Crystal, Space group, Theory, Incompressibility [GPa]
HfTi10Ge7Ir2C3, Amm2, ML-r2SCAN, 171
Cu2CrSiTeS3, Cm, ML-r2SCAN, 69
RhGeSe2, P-3m1, ML-r2SCAN, 56
PtIrSr4C2, Cmmm, ML-r2SCAN, 53
In3Te4, P-3m1, ML-r²SCAN+rVV10, 25.3
In3AuMg4, P6_422, ML-r2SCAN, 54
SrYGe4Ir6, Immm, ML-r2SCAN, 182
Ag2Sn2Si3P6, I-42m, ML-r²SCAN+rVV10, 72
BeSr2As2, Ibam, ML-r²SCAN+rVV10, 52
CaNb2FN2, P63/mmc, ML-r2SCAN, 190
In4Mg3Ge4, C2/m, ML-r2SCAN, 49.6
Cu4AlLi2O3, I4/mmm, ML-r2SCAN, 118
Ga2AgCa, Pnma, ML-r2SCAN, 64
Al2Ni6Y3, P-3m1, ML-r2SCAN, 114
Li2SnBr6, R-3, ML-r²SCAN+rVV10, 17.5
Bi2Pd2ScY, Pm, ML-r2SCAN, 90